ML estimates (not calculations).

A H interstitial (H$_{\mathrm{i}}$) in rhombohedral BiSb$_3$Te$_6$ (space group R-3m, No. 166) (at the chemical potential limit most favorable to the defect) was studied in ML-r2SCAN+rVV10 with HSE06 band edges (remark: further charges may be stable), where its E$_{form}$ at the VBM (q = +1) equals 1.43 eV.
The (100) surface of SrAs2O4 (space group C2) (from the bulk band edges) was studied in ML-hybrid DFT (HSE06), where its EA equals 1.52 eV.
Within ML-DFT (r2SCAN), tetragonal CaCoIrGe$_2$ (space group I-4m2, No. 119) is found to have a Debye sound velocity v$_D$ of 3.13 km s⁻¹.
tetragonal Fe$_3$Ag$_2$In (space group P4/mmm, No. 123) was studied in ML-DFT (r2SCAN), where its ratio of absorption cross-section to particle volume for a small sphere suspended in water at wavelengths of 400 to 700 nm equals 20.6 μm²/μm³.